Neural-network predictions for known or invented materials (not simulated directly):

Q: What does ML-r²SCAN give for C2 P1 S3 Sc6 (C2/m)?
A: The elastic tensor component C13 is 62 GPa.

Task: estimate the ML-r²SCAN result for La1 Mg4 Pt2 Y1 (Amm2).
Answer: elastic tensor component C13 47 GPa